Surrogate-model predictions

Task: estimate the ML-estimated HSE06 result for O on C's site next to Y on C's site in diamond (remark: shallow levels aren't counted).
Answer: +1/0 charge-state transition energy above the VBM 1.71 eV

Q: What does ML-predicted HSE06 give for a nearest-neighbor pair of a vacant oxygen site and substitutional lithium on the hafnium sublattice in o-HfO2 [Pca21] (remark: shallow levels aren't counted)?
A: The thermodynamic -1/-2 level above the valence band is 4.77 eV.

Q: What does surrogate HSE06 give for Te on O's site next to interstitial Fe in Hf0.5Zr0.5O2 in hafnia's polar orthorhombic form, with Hf and Zr in alternate (001) planes (remark: shallow levels aren't counted)?
A: The +2/+1 ionization level above the VBM is 2.74 eV.

Task: estimate the surrogate HSE06 result for an extra Fe atom between lattice sites and substitutional Zn on the Ga site side by side in beta-Ga2O3 [C2/m] (remark: shallow levels aren't counted).
Answer: +2/+1 charge-state transition energy above the VBM 0.34 eV

Q: What does estimated HSE06 give for the Li_Ga substitutional defect paired with the Te_N substitutional defect at nearest-neighbour distance in wurtzite GaN [P63mc] (remark: shallow levels aren't counted)?
A: The position of the +1/0 level above the VBM is 1.1 eV.

Task: estimate the surrogate HSE06 result for the nearest-neighbour pair of Cl substituting for O and the C interstitial in theta-Al2O3 (remark: shallow levels aren't counted).
Answer: thermodynamic charge transition level (0/-1) from the valence band 4.34 eV

Q: What does surrogate HSE06 give for Ca replacing an Y atom paired with P at an O site in bixbyite Y2O3 (remark: shallow levels aren't counted)?
A: The thermodynamic 0/-1 level above the valence band is 3 eV.

Task: estimate the ML-HSE06 result for Te on the O sublattice paired with a vacancy on the O sublattice at nearest-neighbour distance in InGaZnO4 [P2/m] (an ordered alloy) (remark: shallow levels aren't counted).
Answer: +4/+2 level, VBM-referenced 0.59 eV

Q: What does ML-predicted HSE06 give for P occupying one Se site in the first coordination shell of C occupying one Se site in bulk 2H-WSe2 (remark: shallow levels aren't counted)?
A: The 0/-1 ionization level above the VBM is 0.33 eV.